ML-r2SCAN predicts that Cr2Ir9Mn (P4/mmm, No. 123) has an ε2 at 633 nm of 38.5.